Values estimated by a neural network (not calculations).

According to ML-r2SCAN, Y$_6$BO$_5$ in P6$_3$/mmc has a lateral contraction ratio ν of 0.246.

According to ML-r2SCAN, the Y-Ir-Zn-Al compound Y$_2$Ir$_2$ZnAl in Ibam has a lateral contraction ratio ν of 0.369.

At the ML-r2SCAN level, YCu3Te3 in R-3 shows a lateral contraction ratio ν of 0.334.

According to ML-r2SCAN, Ce$_4$Ge$_3$Al in R-3m has a lateral contraction ratio ν of 0.241.